Properties predicted by machine learning for real and hypothetical materials (not first-principles results).

* trigonal As₂H₂O₆U (#164): ML-r²SCAN+rVV10 energy change from FM to the most stable non-FM ordering -3 meV per magnetic atom
* tetragonal Ga₂K₅Sb (#140): ML-DFT-r2SCAN minimum unscreened plasma energy over polarizations 0.86 eV
* trigonal AgCl₆NaZr (#163): ML-DFT-HSE06 reflectance in the transparent region below the gap 0.079
* tetragonal Br₆LiPuRb (#83): ML-r²SCAN+rVV10 shifted to the HSE06 gap refractive index at 589 nm (E ⊥ c) 2.05
* orthorhombic Fe₆GeIr₅ (#65): ML-DFT-r2SCAN calculated density 14.3 g/cc
* Sc2Ni2O5 (Pbam): ML-DFT-r2SCAN Curie–Weiss temperature -248 K
* Ba2CaMg3TiAu4 (Pmmm): ML-DFT-r2SCAN energy width ΔE of the hyperbolic window 0.000 eV
* orthorhombic Co₅Ir₃Ni₉Y₆ (#33): ML-DFT-r2SCAN unscreened intraband plasma energy 2.04 eV